Estimates, from a fitted model

Columns: ML-estimated unit-cell parameter a [angstroms]; ML-estimated bulk modulus [GPa]; ML-estimated atomic volume [Å^3]
EuNiOS (P4/nmm) 3.847 76 16.53
CdNiSr₄ (F-43m) 11.55 24.7 36.3
Fe₁.₉₃Rh₀.₀₇P (P-62m) 6.80 169 11.38
DyCr(BTe)2 (P-62m) 4.569 66 18.18
Y2ScZn6C3 (P6/mmm) 4.649 102 15.09
Tb2CdIr2 (P4/mbm) 7.66 113 21.1
MnNa0.35K1.4Sb (Fm-3m) 7.04 22.0 31.1
LaNaO₆Zr₂ (R-3c) 5.994 145 13.47
YbH3 (P-3c1) 4.880 56 9.37
Al₂SnV (I4/mmm) 4.772 103 17.11
K3RbP2O6F2 (P-3m1) 5.536 32.9 16.73
NbCr₀.₉₅Mn₀.₀₅Ga (P6₃/mmc) 4.880 172 14.89
Sr6K2Sb2P2O17 (P-3m1) 6.46 85 14.38
Al₂CaP₂ (P6₃/mmc) 3.926 71 21.2
Cl₉Rb₃V₂ (P6₃/mmc) 7.21 16.2 26.9
CsRhI3 (I4/mmm) 9.31 14.1 38.6
SmEuAsO (P4/nmm) 4.322 69 22.0
YAgZn₀.₉Mg₀.₁As₂ (P-3m1) 4.212 67 21.0
Bi5Se6 (P-31c) 4.230 43.1 29.5
S₀.₇HgSe₀.₃ (F-43m) 6.175 59 26.0
Ba₆I₂Ir₃O₁₂ (P-3m1) 5.769 68 19.30
Li₃LuO₇Sn₂ (P6₃/m) 7.12 107 11.15
Mn₁₂Tm (I4/mmm) 8.67 119 13.52
AlLa₄Ni (F-43m) 12.23 41.6 29.1
CaW0.31Mo0.69O4 (I41/a) 5.290 81 13.02
Fe₇V₆ (R-3m) 3.683 184 12.19
Ir₀.₃₉Sn₀.₆₁O₂ (P4₂/mnm) 4.564 220 11.52
Tl2CoSnTe4 (I-42m) 8.22 23.9 30.1
DyI₂Mg₂ (P6/mmm) 4.354 29.8 29.6
Ca₂HgN₂ (I-42d) 3.861 75 17.44
Y33B18Fe13C34 (Im-3m) 4.980 141 13.66
AlFeNb (F-43m) 5.798 178 14.60